Machine-learning estimates, not calculations

Compound	Symmetry	Case	Functional	Remark	Result
monoclinic hafnium(IV) oxide	-	O_i-Mo_Hf associate	ML-HSE06 hybrid DFT	-	association energy ((Mo_Hf–O_i)³⁻ formed from Mo_Hf⁻ + O_i²⁻, energy cost of separating the pair) -0.15 eV
wurtzite GaN	P63mc	P on N's site next to Y on Ga's site	ML-predicted HSE06 hybrid DFT	shallow levels aren't counted	(+/0) level relative to the valence band maximum 0.42 eV